Rough figures, taken from calculations and perturbed at random.

The table lists the approximate HSE06 hybrid DFT migration barrier along [0 0 1] for Ta migration by the interstitial mechanism in Si3N4 (P63/m, β-phase, charge +2, unpaired electrons: 3) as 1.68 eV.
The approximate r2SCAN meta-GGA value of the migration barrier along [0 0 1] for diffusion of interstitial tungsten in HfSiO₄ (I4₁/amd, zircon-type, 2+ charge state, unpaired electrons: 2) is 1.11 eV.
Applied to diffusion of interstitial molybdenum in Ga₂O₃ (C2/m, β-phase, 2+ charge state, unpaired electrons: 2) (remark: In r2SCAN a form with the displaced host atom further from the guest, or the host further rearranged, lies up to 0.3 eV below the lowest compact form), approximate HSE06 hybrid DFT gives the migration barrier along [0 1 0] as about 1.4 eV.
The entry for Ta migration by the interstitial mechanism in SiC (F-43m, 3C, charge +1) (remark: r2SCAN's barrier changed by -0.30 eV from the smaller supercell to the larger, so it may not be converged in the cell's size; In r2SCAN, at the lowest form, the triplet lies only +0.33 eV from the closed shell before it relaxes, and it has a path only in the smaller cell) records the approximate r2SCAN meta-GGA migration barrier for 3D diffusion as 1.3 eV.
With exchange and correlation described by approximate r2SCAN meta-GGA, the migration barrier for 3D diffusion for diffusion of interstitial hydrogen in BN (F-43m, zinc-blende, 1- charge state) is about 1.47 eV.
System: diffusion of interstitial nickel in HfO₂ (P2₁/c, monoclinic, 2+ charge state) (remark: At the highest saddle the closed shell isn't the lowest electronic state; If the spin changes on the way, to 2 unpaired electrons, the barrier in r2SCAN could be as low as 3.27 eV; If the spin changes on the way, to 2 unpaired electrons, the barrier in HSE06 could be as low as 3.10 eV); functional: approximate r2SCAN meta-GGA; migration barrier in the (1 0 0) plane: 3.54 eV.
The approximate HSE06 hybrid DFT data give the migration barrier for 3D diffusion for diffusion of interstitial tantalum in Ge (1+ charge state, unpaired electrons: 2) as 1.39 eV.
This section concerns diffusion of interstitial copper in Ge (1+ charge state) (remark: The lowest form's or the saddle's largest moves, in the smaller cell and then in HSE06, add up to over 0.8 Å, so HSE06's value is less sure), whose migration barrier for 3D diffusion in approximate r2SCAN meta-GGA is 0.1 eV.
In approximate r2SCAN meta-GGA, the migration barrier for 3D diffusion associated with diffusion of interstitial calcium in YOF (R-3m, rhombohedral, 2+ charge state) (remark: In r2SCAN the search met a form with two or more host atoms on other elements' sites, 2.2 eV under the path's top) is about 3.7 eV.
The approximate r2SCAN meta-GGA result for the migration barrier for 3D diffusion of P migration by the interstitial mechanism in SrTiO3 (I4/mcm, tetragonal, charge +5) is about 2.55 eV.
When diffusion of interstitial silicon in ZrHfO₄ (Pc, ordered ferroelectric, 4+ charge state) is treated with approximate HSE06 hybrid DFT, the migration barrier along [1 0 0] is about 1.9 eV.
Modelling diffusion of interstitial sodium in ZnO (1+ charge state) with approximate HSE06 hybrid DFT, one finds that the migration barrier in the (0 0 1) plane is 1.24 eV.
Checked the approximate r2SCAN meta-GGA migration barrier for 3D diffusion for Al migration by the interstitial mechanism in In2O3 (Ia-3, bixbyite, charge +3) and got 1.67 eV.
Approximate HSE06 hybrid DFT predicts the migration barrier in the (0 0 1) plane for diffusion of interstitial tantalum in YOF (R-3m, rhombohedral, 5+ charge state) (remark: In r2SCAN a form with the displaced host atom further from the guest, or the host further rearranged, lies up to 0.3 eV below the lowest compact form; In r2SCAN the search met a form with two or more host atoms on other elements' sites, 3.6 eV under the path's top; The r2SCAN search in 96 sites also met a path whose top is at only about 2.0 eV) to be 3.53 eV.
For the migration barrier in the (0 0 1) plane for diffusion of interstitial titanium in WS₂ (P6₃/mmc, bulk 2H, 2+ charge state, unpaired electrons: 2) (remark: r2SCAN's barrier changed by -0.15 eV from the smaller supercell to the larger, so it may not be converged in the cell's size), the approximate r2SCAN meta-GGA value is about 1.34 eV.
